Y3Ag2In3 in P-62m by ML-DFT-r2SCAN → least unscreened plasma energy over polarisations 3.05 eV
YSc2ZrTiN5 in R3m, no. 160 by ML-DFT-r2SCAN → least unscreened plasma energy over polarisations 3.98 eV
TaFePdPt intermetallic in P4/m, no. 83 by ML-DFT-r2SCAN → least unscreened plasma energy over polarisations 3.14 eV
Mg3Pb2Ga2 intermetallic in C2/m, no. 12 by ML-DFT-r2SCAN → least unscreened plasma energy over polarisations 4.06 eV